- I41md NbAs(001) on P63/mmc AuSn(0001): ML-r2SCAN+rVV10 (remark: this method failed a lab check) work of interfacial separation 3.16 J m-2
- Pm-3m ScAl3(111)/Fd-3m LaRh2(111) interface: ML-r2SCAN+rVV10 (remark: this method failed a lab check) work of interfacial separation 2.91 J m-2